Estimates, from a fitted model

Columns: ML-estimated static dielectric constant ε(0); ML-estimated bandgap [electron volts]; ML-estimated thermal conductivity [W/(m K)]; ML-estimated melting point [K]; ML-estimated hardness [GPa]
SrTe₀.₃Rh₀.₇O₃: 15.6 1.91 2.1 1807 9.3
Lu1 Na2 O5: 8.5 3.90 2.2 1154 3.21
CrSn(CaO3)2: 17.8 2.04 3.2 2088 12.1
As2 Co1 F12: 4.33 4.96 1.8 445 1.76
Ga2 Mg2 O5: 9.6 5.30 10 1984 10.7
Al2 Ca2 P4 Sr1: 15.6 1.80 2.2 1690 5.4
Ce2 Co1 Mo1 O6: 22.8 0.72 2.7 1846 8.6
Sr₂TbNbCe₀.₀₁₇₆Cr₀.₀₀₀₄O₆.₀₃₆: 29.4 3.77 2.2 2629 7.6